Estimates for ideal, clean interfaces

- W(110) [Im-3m] on top of tetragonal SrS2(112): surrogate r²SCAN+rVV10 (remark: this method failed a lab check: work of separation) ideal work of separation 2.9 J/m2
- hexagonal Tm(10-10) on top of orthorhombic GdAlO3(001): surrogate r²SCAN+rVV10 (remark: this method failed a lab check: work of separation) ideal work of separation 2.4 J/m2
- P63mc PbI2(0001) [4H polytype] on C2/c PrNbO4(22-1): surrogate r²SCAN+rVV10 ideal work of separation 0.3 J/m2
- hexagonal NbN(10-10) on top of cubic LaSe(100): surrogate r²SCAN+rVV10 ideal work of separation 2.1 J/m2
- cubic Mo(110) on top of tetragonal CdSnAs2(101): surrogate r²SCAN+rVV10 (remark: this method failed a lab check: work of separation) ideal work of separation 2.4 J/m2
- P63/m Ti3Se4(10-10) on Fm-3m Fe3Al(111): surrogate r²SCAN+rVV10 ideal work of separation 1.9 J/m2
- tetragonal CoPt(101) on top of tetragonal RuO2(100): surrogate r²SCAN+rVV10 ideal work of separation 2.3 J/m2
- trigonal Ta2C(10-10) on top of orthorhombic Zr2Se(010): surrogate r²SCAN+rVV10 ideal work of separation 4.4 J/m2
- cubic V3Sb(100) on top of monoclinic TaTe2(20-1): surrogate r²SCAN+rVV10 ideal work of separation 1.6 J/m2
- tetragonal MoSi2(110) on top of trigonal Hf2N2S(0001): surrogate r²SCAN+rVV10 (remark: this method failed a lab check: work of separation) ideal work of separation 1.7 J/m2
- LaGaO3(010)/Sn(100) interface: surrogate r²SCAN+rVV10 (remark: this method failed a lab check: a work of adhesion's change between two substrates) ideal work of separation 1.4 J/m2
- cubic Cr(100) on top of rhombohedral GeTe(11-20): surrogate r²SCAN+rVV10 (remark: this method failed a lab check: work of separation) ideal work of separation 2.1 J/m2
- cubic Cu(100) on top of tetragonal HfO2(100): surrogate r²SCAN+rVV10 (remark: this method failed a lab check: work of separation) ideal work of separation 1.1 J/m2
- cubic LuIr2(110) on top of cubic NaBr(110): surrogate r²SCAN+rVV10 (remark: this method failed a lab check: work of separation) ideal work of separation 0.9 J/m2
- monoclinic Al2O3(100) on top of monoclinic Ta2O5(100): surrogate r²SCAN+rVV10 ideal work of separation 1.2 J/m2
- hexagonal Re(0001) on top of monoclinic Nb2Se(100): surrogate r²SCAN+rVV10 ideal work of separation 3 J/m2